Output of a DFT surrogate for known or invented materials (not calculations):

With ML-r²SCAN, we obtain for the Rb₃In₄AgMoO₁₁ (101̄0) surface (space group P6₃/mmc, No. 194) (from the bulk band edges) a VBM depth below vacuum of 4.57 eV.
Calculations on Cs₂MnSe₂ (space group Pccm, No. 49) with ML-r2SCAN+rVV10 yield a formation energy from the elements of -1.29 eV per atom.
Calculations on amorphous SiO2/HfO2 with an oxide layer of 50% Tl and 50% Ta with ML-r²SCAN (remark: a learned potential made the glass; this method failed a lab check; the HfO2 is largely crystalline) yield a Vth change of -0.672 V.
Calculations on Sr₂Li₃Mn₄O₁₂ (space group P1̄, No. 2) with ML-r2SCAN+U yield a formation energy from the elements of -2.25 eV per atom.
Calculations on non-crystalline Zr–Ta–Ga–O (17.9 at.% Zr, 8.3 at.% Ta, 7 at.% Ga and 66.9 at.% O) with ML-r²SCAN (remark: a learned potential made the glass) yield an ε(0) of 19.8.
With ML-r²SCAN, we obtain for Hf₃SiC₂ (space group P6₃/mmc, No. 194) a plasma energy ħω_p (r2SCAN) of 4.84 eV.
With ML-r2SCAN+rVV10, we obtain for an In(101) coating on Bi₂O₃(1̄01) (bismite structure) (remark: this method failed a lab check) an ideal work of separation of 0.52 J/m².
With ML-DD-r2SCANH with spin-orbit coupling, we obtain for FeMg₃Po₄ (space group P4̄3m, No. 215) an estimated E_gap of 1.40 eV.
With ML-r2SCAN with HSE06 band edges, we obtain for N vacancy in MgZn3C6S2N12 (space group P1) (remark: further charges may be stable) a (+/0) defect level above the top of the valence band of 2.31 eV.
Calculations on BaMn₃Cd₂O₉ (space group C2, No. 5) with ML-r2SCAN+U yield an estimated E_gap of 1.75 eV.
Calculations on ScSb (space group Fm3̄m, No. 225) with ML-r2SCAN, quasi-harmonic to first order yield a mean linear thermal expansion coefficient at 300 K from r2SCAN of 10.9 ppm/°C.
With ML-r2SCAN+rVV10 with HSE06 band edges, we obtain for a P2₁/c NdS₂(100)/Pm3̄m BaSnO₃(100) heterostructure (remark: 4f levels left out) a valence band step from the substrate to the film of 2.51 eV.
With ML-r²SCAN, we obtain for Pr₂Sn₃Bi (space group Cmmm, No. 65) a formation energy from the elements of -0.68 eV per atom.
With ML-r2SCAN+rVV10, we obtain for Sn₄As₂Se (space group R3̄m, No. 166) a bulk modulus B of 51.8 GPa.
With an ML model of a dielectric-dependent hybrid with spin–orbit coupling, we obtain for the Y₀.₅Bi₀.₅InO₃/SrTiO₃ heterojunction, coherently strained to (001)-oriented KTa₀.₇₅Sb₀.₂₅O₃ (remark: this method failed a lab check) a valence band step from the second layer to the first layer of 0.54 eV.
With ML-r²SCAN, we obtain for Ag2ZnScF7 (space group P21) an effective hole mass of 17.4 m_e.